tetragonal Sc5FePd4 (space group P4/mmm)
functional: ML-r2SCAN
rigidity modulus: 40 GPa

monoclinic Zn2Sn2As3P (space group C2), carbon incorporated on the phosphorus sublattice
functional: ML-r²SCAN+rVV10 with HSE06 band edges
remark: further charges may be stable
acceptor level (0/1-) above E_v: 0.0 eV

orthorhombic AlCuSi3Pt3 (001) (space group Pmmm)
functional: ML-PBEsol
E_vac − E_F: 4.6 eV

trigonal C14H8N2 (space group P3121), neutral nitrogen vacancy, N-rich
functional: ML-r²SCAN+rVV10
formation enthalpy: 2.7 eV

GaN(0001) contacted by LaPt2
functional: ML-r2SCAN
interfacial energy σ: 1.2 J m⁻²

SiAsTeSe glass (atomic ratio Si:As:Te:Se = 7:12:30:51)
functional: ML-r²SCAN+D3
remark: a learned potential made the glass
per-atom formation energy: 0.0 eV/atom

Cs3GaF6 (space group P21/c), (001) surface
functional: ML-r2SCAN
surface formation energy: 0.2 J m⁻²

ZrRu on Si(111)
functional: ML-r2SCAN
interfacial energy σ: 0.4 J m⁻²